Properties predicted by machine learning for known or invented materials (not first-principles results)

Mg₅Fe₂(CO₃)₈ in P1, triclinic
functional: ML-r2SCAN meta-GGA
rigidity modulus: 50 GPa

Ni₁₅As₆I₂Br in R3, rhombohedral
functional: ML-DFT (PBEsol)
rigidity modulus: 29.9 GPa

BaRh₆GeSb₃ in P6̄m2, hexagonal
functional: ML-r2SCAN meta-GGA
rigidity modulus: 64 GPa

Sr₄Zn₆Cd₆InGe in Amm2, orthorhombic
functional: ML-r2SCAN meta-GGA
rigidity modulus: 23.5 GPa

Na₂BaSiO₄ in P2₁/m, monoclinic
functional: ML-r2SCAN+rVV10
rigidity modulus: 34.5 GPa

CaY2Fe3C6 in Amm2
functional: ML-r2SCAN meta-GGA
rigidity modulus: 80 GPa

Hf6MgZn8Os3 in P-62m
functional: ML-DFT-LDA
rigidity modulus: 60 GPa

BaNb₉ReO₂₅F₄ in P1̄, triclinic
functional: ML-r2SCAN meta-GGA
rigidity modulus: 56 GPa

SrC₃ in C2/m, monoclinic
functional: ML-r2SCAN+rVV10
rigidity modulus: 51 GPa

PdPt2AuO6 in Cmmm
functional: ML-r2SCAN meta-GGA
rigidity modulus: 53 GPa

U₂N₂Se in P3̄m1, trigonal
functional: ML-r2SCAN meta-GGA
rigidity modulus: 73 GPa

Ti₄Co₈Ga₃V in P4/mmm, tetragonal
functional: ML-r2SCAN meta-GGA
rigidity modulus: 106 GPa